Surrogate-model predictions

P63/mmc Ru(0001) on Pnma SrCaGe(001)
functional: ML-r2SCAN+rVV10
remark: this method failed a lab check: work of separation
work of separation: 2.2 J/m²

P6/mmm YCu5(10-10) on Immm Nb3B4(001)
functional: ML-r2SCAN+rVV10
work of separation: 3.7 J/m²